Predictions of a model fitted to DFT for real and hypothetical materials

* Rb6LiTmGe2Te8 in P3: ML-r²SCAN+rVV10 11 component of the elastic stiffness tensor in Voigt notation 34 GPa
* PbCa4O6 in R-3c: ML-DFT-r2SCAN 11 component of the elastic stiffness tensor in Voigt notation 158 GPa
* Y3S4 in C2/m: ML-r²SCAN+rVV10 11 component of the elastic stiffness tensor in Voigt notation 117 GPa
* Al2ZnSe3S in P1: ML-DFT-r2SCAN 11 component of the elastic stiffness tensor in Voigt notation 73 GPa
* Bi8Ta5Y14P4 in R3m: ML-DFT-r2SCAN 11 component of the elastic stiffness tensor in Voigt notation 147 GPa
* Bi2InAu9 in P-1: ML-DFT-r2SCAN 11 component of the elastic stiffness tensor in Voigt notation 125 GPa
* Pt8Ni6FeMnCa4 in P-4m2: ML-DFT-r2SCAN 11 component of the elastic stiffness tensor in Voigt notation 214 GPa
* CoNi2Ca4C5 in Pm-3: ML-DFT-r2SCAN 11 component of the elastic stiffness tensor in Voigt notation 169 GPa
* AuSb2S2 in P21/m: ML-r²SCAN+rVV10 11 component of the elastic stiffness tensor in Voigt notation 32 GPa
* GaIn9Mg2 in P4/mmm: ML-DFT-r2SCAN 11 component of the elastic stiffness tensor in Voigt notation 52 GPa
* Fe2Rh4Sr in P42/mnm: ML-DFT-r2SCAN 11 component of the elastic stiffness tensor in Voigt notation 212 GPa
* FeMn3Re4 in Pmmm: ML-DFT-r2SCAN 11 component of the elastic stiffness tensor in Voigt notation 377 GPa